Ca3Tl on amorphous Al2O3 by ML-DFT-r2SCAN (remark: a learned potential made the glass) → rigid work of separation 2.63 J m⁻²
a-Al2O3 with a Nb3Ti metal gate by ML-DFT-r2SCAN (remark: a learned potential made the glass) → rigid work of separation 3.23 J m⁻²
a-HfO2 with a Sr3Cd metal gate by ML-DFT-r2SCAN (remark: a learned potential made the glass) → rigid work of separation 2.47 J m⁻²
a-Al2O3 with a La3Al metal gate, interfacial oxygen 4.5 nm⁻² by ML-DFT-r2SCAN (remark: a learned potential made the glass) → rigid work of separation 2.96 J m⁻²
TiNi on amorphous HfO2 by ML-DFT-r2SCAN (remark: a learned potential made the glass) → rigid work of separation 3.43 J m⁻²
a-Al2O3 with a BaSb metal gate by ML-DFT-r2SCAN (remark: a learned potential made the glass) → rigid work of separation 1.37 J m⁻²
Sb3Sc on amorphous HfSiO4 by ML-DFT-r2SCAN (remark: a learned potential made the glass) → rigid work of separation 1.02 J m⁻²
AlY on amorphous Al2O3 by ML-DFT-r2SCAN (remark: a learned potential made the glass) → rigid work of separation 2.65 J m⁻²